Values estimated by a neural network for known or invented materials

[ML-DFT (r2SCAN)] Bi2 O4 Pb1 (Cmcm), (001) surface: hydrogen adsorption energy calculated with the r²SCAN functional = 0.35 eV
[an ML model of the study of adsorption in HSE06+D4 (starting from r2SCAN's structures)] CaCd2Si2P6 (P1), (1-11) surface: HSE06-D4 adsorption energy of CO = -0.73 eV
[ML-DFT (r2SCAN)] Zr4AlC2 (P63/mmc), (10-13) surface: adsorption energy of CO calculated with the r²SCAN functional = -3.27 eV
[ML-RPBE] Au1 Mg3 Y4 Zn1 (Fmmm), (102) surface: adsorption energy of OH calculated with the RPBE functional = -2.25 eV
[ML-DFT (r2SCAN)] Co5 Fe3 Si1 (P31m), (10-10) surface: adsorption energy of H2O calculated with the r²SCAN functional = -0.59 eV
[ML-DFT (r2SCAN)] As4 Th3 Y1 (Pm-3m), (100) surface: adsorption energy of COOH calculated with the r²SCAN functional = -1.46 eV
[ML-RPBE] Ag56 O3 Pd9 (P42_12), (001) surface: Ead of C using RPBE = 3.96 eV
[ML-DFT (r2SCAN)] Nb1 Sb1 (P6_3/mmc), (10-12) surface: adsorption energy of OH calculated with the r²SCAN functional = -1.66 eV